ML-r2SCAN+rVV10 with HSE06 band edges predicts that Pnma YAlO3(001) on P42/mnm MgF2(100) has a valence band lineup (YAlO<sub>3</sub> measured from MgF<sub>2</sub>) of 2.90 eV.
ML-r2SCAN with hybrid band edges gives the a-Si<sub>0.9</sub>Sc<sub>0.1</sub>O<sub>1.95</sub>/MoSe<sub>2</sub> monolayer heterojunction (remark: a learned potential made the glass; this method failed a lab check) a conduction band lineup (Si<sub>0.9</sub>Sc<sub>0.1</sub>O<sub>1.95</sub> measured from MoSe<sub>2</sub>) of 2.63 eV.
ML-DFT-r2SCAN gives the largely disordered Os<sub>3</sub>W/a-ZrO<sub>2</sub> interface (remark: a learned potential made the glass; this method failed a lab check) a Φ<sub>m</sub>,eff of 4.38 eV.
ML-DFT-HSE06 gives an Er<sub>2</sub>C<sub>3</sub>N<sub>6</sub>(10-11) slab in R-3c, #167 (from the bulk band edges) (remark: 4f levels left out) an ionization energy of 7.74 eV.
ML-r2SCAN+rVV10 with HSE06 band edges predicts that the F-43m GaP(110)/P6<sub>3</sub>/m LaBr<sub>3</sub>(11-20) interface has a valence band lineup (GaP measured from LaBr<sub>3</sub>) of 2.15 eV.
ML-DFT-r2SCAN gives the (100) surface of SiF4 in I41/amd (from the bulk band edges) an ionization energy of 10.85 eV.
ML-DFT-r2SCAN gives an InTlSr<sub>2</sub>Ba<sub>2</sub>F<sub>14</sub>(110) slab in P-1, #2 an E<sub>surf</sub> of 0.49 J m⁻².
ML-DFT-r2SCAN gives the Cd<sub>3</sub>Ta/a-Al<sub>2</sub>O<sub>3</sub> interface (remark: a learned potential made the glass) an unrelaxed W<sub>sep</sub> of 0.67 J m⁻².
ML-DFT-r2SCAN predicts that amorphous Nb95In5 oxide (remark: a learned potential made the glass) has an ε(0) of 23.7.
ML-DFT-r2SCAN gives CaZnGa2TeSe4 in Fd-3m an electron effective mass m* of 0.174 mₑ.
ML-DD-RSH-CAM predicts that a H interstitial defect in tellurium in P3<sub>1</sub>21, #152 (remark: further charges may be stable) has a (0/−) thermodynamic transition level above the valence band edge of 0.47 eV.
ML-DFT-r2SCAN gives the (111) surface of Zn2NiGe6Ir3 in P21/c a workfunction of 4.57 eV.
ML-DFT-HSE06 predicts that WB2S4 in P-3m1 has an estimated bandgap energy of 1.79 eV.
an ML model of the study of a defect (r2SCAN+rVV10, against HSE06's band edges) predicts that interstitial H in Ag2SnTe2Se in Cmc21 (remark: further charges may be stable) has a mid-gap defect formation energy in the most favourable chemical-potential limit of 1.33 eV.
ML-r2SCAN+D3 predicts that a-Ge<sub>25</sub>S<sub>36</sub>Te<sub>39</sub> (remark: a learned potential made the glass) has an estimated band gap excluding tail states of 1.32 eV.
ML-HSE06 with spin-orbit coupling where it matters, over all directions gives SnSrSe<sub>2</sub> in Pmc2<sub>1</sub>, #26 an electron effective mass m* of 0.252 mₑ.